At the ML-HSE06 with spin–orbit coupling level, the InGaAs (In fraction 0.8125)/SiGe (Ge fraction 0.0625) interface (substrate: Ge(110)) (remark: this method failed a lab check) shows a VBO (In<sub>0.8125</sub>Ga<sub>0.1875</sub>As relative to Si<sub>0.9375</sub>Ge<sub>0.0625</sub>) of 0.4 eV.

At the ML-HSE06 with spin–orbit coupling level, Al0.125Ga0.875As0.5625Sb0.4375/In0.5Ga0.5As on InP(001) (remark: this method failed a lab check) shows a VBO (Al<sub>0.125</sub>Ga<sub>0.875</sub>As<sub>0.5625</sub>Sb<sub>0.4375</sub> relative to In<sub>0.5</sub>Ga<sub>0.5</sub>As) of 0.3 eV.

At the ML-HSE06 with spin–orbit coupling level, the MgS/Hg<sub>0.1875</sub>Zn<sub>0.8125</sub>S<sub>0.6875</sub>Se<sub>0.125</sub>Te<sub>0.1875</sub> interface (substrate: Si<sub>0.75</sub>Ge<sub>0.25</sub>(110)) (remark: this method failed a lab check) shows a VBO (MgS relative to Hg<sub>0.1875</sub>Zn<sub>0.8125</sub>S<sub>0.6875</sub>Se<sub>0.125</sub>Te<sub>0.1875</sub>) of -1.8 eV.

At the ML-HSE06 with spin–orbit coupling level, In0.5625Ga0.4375As/Si0.96875Sn0.03125 on In0.375Al0.625As(001) (remark: this method failed a lab check) shows a VBO (In<sub>0.5625</sub>Ga<sub>0.4375</sub>As relative to Si<sub>0.96875</sub>Sn<sub>0.03125</sub>) of 0.0 eV.